Estimates for ideal, clean interfaces

* cubic PdAs2 (100)/orthorhombic Rh2S3 (100): ML-r²SCAN+rVV10 (remark: this method failed a lab check: work of separation) work of separation 1.6 J/m²
* cubic ZrN (100)/orthorhombic ZrPtGe (001): ML-r²SCAN+rVV10 work of separation 2.5 J/m²
* film of Mg (0001) on Li-terminated LiAlO2 (101): ML-r²SCAN+rVV10 (remark: this method failed a lab check: a work of adhesion's change between two substrates) work of separation 0.6 J/m²
* cubic Fe (100)/monoclinic BaBiO3 (010): ML-r²SCAN+rVV10 (remark: this method failed a lab check: work of separation) work of separation 2.5 J/m²
* film of Pb (001) on PdSi (111): ML-r²SCAN+rVV10 (remark: this method has passed no lab check, and failed one on pairs that react) work of separation 1.4 J/m²
* Pm-3m ScPt3(110) on P-3m1 CaI2(0001): ML-r²SCAN+rVV10 (remark: this method failed a lab check: work of separation) work of separation 0.7 J/m²
* rhombohedral PtTe (0001)/orthorhombic Cr3C (001): ML-r²SCAN+rVV10 work of separation 2.5 J/m²
* cubic ThP (100)/tetragonal Ta4N5 (100): ML-r²SCAN+rVV10 work of separation 1.9 J/m²
* film of In (101) on PdCoO2 (01−11): ML-r²SCAN+rVV10 (remark: this method has passed no lab check, and failed one on pairs that react) work of separation 2 J/m²
* tetragonal ZrS (001)/hexagonal HfB2 (11-20): ML-r²SCAN+rVV10 work of separation 2.4 J/m²
* cubic Rh (111)/orthorhombic CaPtO3 (001): ML-r²SCAN+rVV10 (remark: this method failed a lab check: work of separation) work of separation 1.7 J/m²
* cubic SmRh (110)/cubic PbF2 (111): ML-r²SCAN+rVV10 (remark: this method failed a lab check: work of separation) work of separation 1.7 J/m²
* orthorhombic NiB (110)/cubic Ti3InN (100): ML-r²SCAN+rVV10 work of separation 4.3 J/m²
* Pmmn RuB2(001) on Pm-3m PrCd(111): ML-r²SCAN+rVV10 work of separation 3.6 J/m²
* film of CuAu (101) on MgSiN2 (100): ML-r²SCAN+rVV10 (remark: this method failed its lab check) work of separation 1.6 J/m²
* cubic LaRh2 (100)/tetragonal WO3 (001): ML-r²SCAN+rVV10 (remark: this method failed a lab check: work of separation) work of separation 2.6 J/m²